Estimates, from a fitted model

Columns: ML-estimated Debye θ [K]; ML-estimated melting point [K]; ML-estimated atomic volume [Å³ per atom]; ML-estimated formation enthalpy per atom [eV atom⁻¹]; ML-estimated thermal conductivity k [W/(cm K)]
Ti2Zr4O is 288 1674 18.50 -0.9 0.076
Ti3Al0.4Ga0.6 is 457 1739 16.65 -0.31 0.070
Re3Sb7 is 288 1542 21.9 0.02 0.056
NaCeMnB4C is 536 1879 11.49 -0.48 0.066
Ir0.75Co0.25 is 386 2115 13.49 0.01 0.69
Zn0.97Cd0.03TiNi2Sb2 is 322 1271 17.42 -0.50 0.033
monoclinic TiMn2N12 [#15] is 341 679 14.15 0.27 0.034
Cu5Sn4Rh2 is 280 1094 15.93 -0.23 0.28